Estimated by a model fitted to DFT

According to ML-HSE06, the Sn_Cd-Cl_i pair in zinc-blende CdTe (remark: shallow levels aren't counted) has a ε(+1/-1) referenced to the valence band edge of 1.17 eV.
At the ML-estimated HSE06 level, La at a site normally held by Zn adjacent to O substituting for Te in zinc-blende ZnTe shows a binding energy of the neutral pair of 0.65 eV.
According to estimated HSE06, carbon in place of one silicon atom paired with gallium on the silicon site in zinc-blende SiGe (an ordered alloy) has a binding energy of the pair in charge state -1 of 0.09 eV.
According to estimated HSE06, the La_Sr-Sn_Sr pair in tetragonal SrTiO3 [I4/mcm] has a binding energy in the neutral charge state of -0.08 eV.